Machine-learning estimates, not calculations

At the ML-predicted HSE06 level, a nearest-neighbor pair of an Y atom occupying an Al site and La at an Al site in wurtzite AlN shows a complex binding energy for total charge 0 of -0.04 eV.

According to estimated HSE06, one Si atom in place of a host Zn atom immediately neighbouring Hf substituting for Zn in zincite (ZnO) has a binding energy for all-neutral constituents of -1.28 eV.